Every entry in this file is a machine-learned estimate of what the listed functional would return, not a calculated or measured result. Some random noise has been added.

Here the interface segregation energy (lowest-energy interface site minus semiconductor bulk site) for Ti at an interstitial site at the buried interface of Cr-covered Si(111) (remark: an idealized interface) is given by surrogate r2SCAN as -2.2 eV.
Density functional theory with surrogate r2SCAN puts the segregation energy per dopant atom for the amorphous Dy0.6Hf0.4O1.7/SiGe3(001) heterointerface hosting the Sb-on-Si substitution (remark: an idealized interface; a learned potential made the glass) at -0.9 eV.
The surrogate r2SCAN number for the segregation energy (minimum dopant energy over interface sites minus its energy within the semiconductor) of vanadium at an interstitial site placed at the ScGe (CrB type)-on-SiGe(110) interface (remark: an idealized interface) is -1.5 eV.
Evaluating the bulk-to-interface segregation energy for the amorphous Ga0.7La0.3O1.5/Si(001) heterointerface hosting substitutional P (remark: an idealized interface; a learned potential made the glass) with surrogate r2SCAN gives -0.6 eV.
Method: surrogate r2SCAN; property: segregation energy (minimum dopant energy over interface sites minus its energy within the semiconductor); structure: one N atom in place of a host Ge atom at the interface of Ge(110) with an overlayer of V3Pt (relaxed from COD 1538794) (remark: an idealized interface); value: -2.63 eV.
Evaluating the interfacial segregation energy (energy at the preferred interface site, taking the semiconductor interior as zero) for the Cl interstitial at an interface site in the Ga/Si(110) stack (remark: an idealized interface) with surrogate r2SCAN gives -2.5 eV.
Entry for the Ir (fcc)/Si(001) interface with Sc at an interstitial site (remark: an idealized interface): surrogate r2SCAN segregation energy (dopant energy at the best interface site minus that inside the semiconductor) = -3.93 eV.
